Surrogate-model predictions

We ran estimated HSE06 on the Cl_O-N_i complex in monoclinic ZrO2 in P21/c (remark: shallow levels aren't counted) and found that its energy of the +4/+3 transition below the conduction band bottom is 4.09 eV.

When the Fe_i-O_i complex in diamond cubic Si in Fd-3m is calculated with ML-predicted HSE06 (remark: shallow levels aren't counted), the transition level for +1/0 relative to the VBM is 0.75 eV.

When a Na atom at an interstitial site beside Si on the Zn site in wurtzite ZnO in P63mc is calculated with surrogate HSE06, the binding energy (positive if they attract) (Si_Zn(+2) + Na_i(+1) → Si_Zn–Na_i(+3)) is -1.04 eV.

We ran surrogate HSE06 on a Mn atom occupying an Al site paired with substitutional W on the Al sublattice in wurtzite AlN in P63mc and found that its binding energy (attraction positive) for Mn_Al(0) + W_Al(+3) → Mn_Al–W_Al(+3) is 0.1 eV.

We ran ML-estimated HSE06 on a complex of substitutional germanium on the silicon sublattice and interstitial copper in alpha-quartz SiO2 in P3221 and found that its complex binding energy, Ge_Si(0) + Cu_i(+2) → Ge_Si–Cu_i(+2) is 0.04 eV.

When the W_Hf-Ni_i complex in monoclinic HfO2 is calculated with ML-HSE06, the binding energy associated with W_Hf(-1) + Ni_i(-2) → W_Hf–Ni_i(-3) is 1.09 eV.

We ran surrogate HSE06 on a nearest-neighbor pair of the La vacancy and a C_La substitution in A-La2O3 (remark: shallow levels aren't counted) and found that its thermodynamic charge transition level (-6/-8) from the valence band is 4.79 eV.

We ran surrogate HSE06 on the 1NN complex of an empty N lattice site with Na on the Si sublattice in β-Si3N4 (remark: shallow levels aren't counted) and found that its ε(-2/-4) referenced to the valence band edge is 5.1 eV.